{"formula": "SrTiSeO6", "sg": "P312", "case": "Se on Ti's site", "xc": "ML-r²SCAN with HSE06 band edges", "remark": "further charges may be stable", "(+1/0) defect level above the top of the valence band [eV]": 2.00}
{"formula": "Y₀.₅La₀.₅LuO₃/SrTi₀.₅Zr₀.₅O₃ grown on KTa₀.₂₅Nb₀.₇₅O₃(001)", "xc": "an ML model of a dielectric-dependent hybrid + SOC", "remark": "this method failed a lab check", "ΔE_c (SrZr₀.₅Ti₀.₅O₃ relative to La₀.₅Y₀.₅LuO₃) [eV]": -2.55}
{"formula": "O₄TeTi", "sg": "P1̄", "xc": "ML-DFT (r2SCAN)", "electronic contribution to the dielectric constant from r2SCAN": 5.52}
{"formula": "amorphous Ge48La16Se36", "xc": "ML-r²SCAN+rVV10", "remark": "a learned potential made the glass", "material density [g/cm3]": 5.31}
{"formula": "crystalline MoTaS2 on amorphous ZrO2", "xc": "ML-DFT (r2SCAN)", "remark": "a learned potential made the glass", "unrelaxed W_ad [J m⁻²]": 1.47}
{"formula": "amorphous Al₀.₅₂Zr₀.₂₇Si₀.₂₁O₁.₇₄", "xc": "ML-r²SCAN with HSE06's shift", "remark": "a learned potential made the glass; this method failed a lab check", "estimated Tauc-plot optical bandgap [eV]": 5.60}
{"formula": "CsGaP₂", "sg": "P2₁2₁2₁", "xc": "ML-DFT (r2SCAN)", "ε_inf": 6.75}
{"formula": "Ag₃MgPd₄", "sg": "Cc", "xc": "ML-DFT (r2SCAN)", "intraband plasma frequency [eV]": 5.16}